Output of a DFT surrogate for materials that may not exist:

Si0.63Mg0.37O1.106N0.349 glass by an ML model of a learned potential -> density 2.7 g/cm³
SrCa7Zn8O16 in P2, #3 by ML-r²SCAN -> predicted band gap 2.5 eV
Mg3HfBe2B26 in P1, #1 by ML-r2SCAN+rVV10 -> shear modulus 150 GPa
RaSe in Fm-3m, #225 by ML-r2SCAN and r2SCAN+rVV10 -> static permittivity 12
Sc(0001) on Hf-ended SrHfO3(101) (orthorhombic perovskite structure) by ML-r2SCAN+rVV10 (remark: this method failed a lab check) -> work of separation 2.0 J/m²
SrBe2AsP in I4mm, #107 by ML-r2SCAN, quasi-harmonic to first order -> mean linear thermal expansion at 300 K by r2SCAN 14 10⁻⁶/K
(312) NaLi4Mg4Cd5BeIn5Se20 surface in P1, #1 by ML-r²SCAN -> surface energy 0.4 J/m2
MgSe in F-43m, #216, missing magnesium atom by ML-HSE (remark: further charges may be stable) -> transition level above valence band (0/-1) 1.5 eV
Al2TeS2 in I41md, (110) surface, from the bulk band edges by ML-r2SCAN+rVV10 -> ionization energy 5.8 eV
K2Na4Be2S5 in P2/m by ML-r²SCAN -> shear modulus 17 GPa
In0.375Ga0.625As0.4375P0.5625/Cd0.8125Mg0.1875S0.9375Se0.0625 heterojunction (substrate: GaAs(001)) by ML-HSE06+SOC (remark: this method failed a lab check) -> electron barrier from the first layer into the second -0.4 eV
TaCr2/AlGaAs2(110) by ML-r2SCAN with HSE06 band edges (remark: this method failed a lab check) -> electron barrier 0.8 eV
amorphous Ga84Mg16 oxide by ML-r2SCAN+rVV10 (remark: a learned potential made the glass) -> density 4.9 g/cm³
niobium-tin(100) on calcium sulfide (100) by ML-r2SCAN+rVV10 with HSE06 band edges (remark: this method failed a lab check) -> electron barrier 0.6 eV
BiScO3/BaZrO3 on BaSnO3(001) by an ML model of a dielectric-dependent hybrid+SOC (remark: this method failed a lab check) -> hole barrier from the first layer into the second 1.0 eV
Ga8Sb12Te6S74 glass by ML-r2SCAN+D3 (remark: a learned potential made the glass) -> predicted gap without tail states 1.3 eV
monolayer α-In2Se3 (tetrahedral indium down) supported on tungsten(100) by ML-r2SCAN+rVV10 with HSE06 band edges (remark: this method failed a lab check) -> electron barrier 0.4 eV
sodium(110) on a BaO-ended barium stannate (001) substrate by ML-r2SCAN+rVV10 with HSE06 band edges -> electron barrier -0.6 eV
Hf0.9B0.1O1.95/4H-SiC insulator-semiconductor interface by ML-r2SCAN with hybrid band edges (remark: a learned potential made the glass; this method failed a lab check) -> electron barrier 1.0 eV
Sr2Ir2Sn in C2/c by ML-r²SCAN -> shear modulus 36 GPa
Ca2MgCr6CuGe8 in P-3m1, #164 by ML-r²SCAN (remark: without LO-TO splitting) -> top optical phonon 317 cm-1
R-3m SrNiF6(10-10) on P63/m Sr3GaN3(0001) by ML-r2SCAN+rVV10 with HSE06 band edges -> valence offset (film less substrate) -3.0 eV
titanium aluminide (101) on a Pb-ended lead titanate (100) substrate by ML-r2SCAN+rVV10 with HSE06 band edges -> electron barrier 0.6 eV
Be13C5N2 in Amm2, #38 by ML-r²SCAN -> hole mass 0.6 m_e